# Values estimated by a neural network for materials that may not exist (not calculations)

Fm-3m PbTe (100)/R3m CsGeI3 (11-20) interface by ML-r2SCAN+rVV10 (remark: this method failed a lab check) => work of separation 0.21 J m⁻²
I4/mcm Nb5Si3 (110)/Pbcn Rh2S3 (100) interface by ML-r2SCAN+rVV10 (remark: this method failed a lab check) => work of separation 3.36 J m⁻²
P-4m2 AlGaAs2 (100) [zincblende (110)]/R-3m TlBiS2 (10-14) interface, lattice match 2 by ML-r2SCAN+rVV10 (remark: this method failed a lab check) => work of separation 0.77 J m⁻²
Cmcm TaB(010) on P-4m2 AlInP2(100) [zincblende (110)] by ML-r2SCAN+rVV10 (remark: this method failed a lab check) => work of separation 3.41 J m⁻²
Pna21 ZnCl2(100) on Pn-3m Ga2S(111) by ML-r2SCAN+rVV10 (remark: this method failed a lab check) => work of separation 0.66 J m⁻²
Pm-3m LiTl (110)/Fm-3m TaN (100) interface by ML-r2SCAN+rVV10 (remark: this method failed a lab check) => work of separation 1.33 J m⁻²
Fm-3m PrH2 (111)/R-3m SrSn2As2 (0001) interface by ML-r2SCAN+rVV10 (remark: this method failed a lab check) => work of separation 0.70 J m⁻²
C2/c Bi2Se3O10 (100)/Fm-3m NaH (100) interface by ML-r2SCAN+rVV10 (remark: this method failed a lab check) => work of separation 0.40 J m⁻²